ML estimates for materials that may not exist (not first-principles results).

glassy SiO₂–La₂O₃–MgO (74.1 mol% SiO₂, 17.6 mol% La₂O₃, 8.2 mol% MgO)
functional: ML-DFT-r2SCAN
remark: a learned potential made the glass
low-frequency dielectric constant: 10

Ag₈PtO₆ (No. 148)
functional: ML-DFT-r2SCAN
remark: without LO-TO splitting
top zone-centre optical mode: 560 cm^-1

AuTi on amorphous HfSiO4
functional: ML-DFT-r2SCAN
remark: a learned potential made the glass
work of separation with slabs frozen at the interface geometry: 1.7 J/m^2

Bi2GeO5 (Pnma)
functional: ML-DFT-r2SCAN
effective mass of electrons: 0.7 m0

LiSr3NbO6 (R-3c)
functional: ML-DFT-r2SCAN
remark: without LO-TO splitting
top zone-centre optical mode: 740 cm^-1

Hf₃Au₄Si₄ (0 0 1) surface (No. 71)
functional: ML-DFT-r2SCAN
work function: 4.7 eV

glassy Hf₀.₆Y₀.₄O₀.₉N₀.₆
functional: ML-r2SCAN with HSE06's shift
remark: a learned potential made the glass; this method failed a lab check
predicted band gap energy by the Tauc method: 3.4 eV

KAgLaNbO₅ (No. 7)
functional: ML-DFT-r2SCAN
low-frequency dielectric constant: 19

interface between RhO₂ and SiGe(110)
functional: ML-r2SCAN with HSE06 band edges
remark: this method failed a lab check
ΦBn: 0.7 eV

YCuSe₂ (1 0 2) surface (No. 113), from the bulk band edges
functional: ML-r2SCAN+rVV10
valence band maximum below the vacuum level: 4.9 eV

interface between CuPd(110) and PtSi(011)
functional: ML-r2SCAN+rVV10
remark: this method failed a lab check
separation work: 3.2 J/m^2

glassy Si₁₉As₁₇S₆₄ (at.%)
functional: ML-DFT-HSE06
remark: a learned potential made the glass
predicted E_gap (excl. tail states): 3.3 eV